# Machine-learning estimates for real and hypothetical materials (not first-principles results)

SnEuO2N (space group P63cm, #185) by ML-DFT (r2SCAN) => elastic shear modulus 75 GPa
HfW2O8 (space group P2/c) by ML-DFT (r2SCAN) => elastic shear modulus 47.4 GPa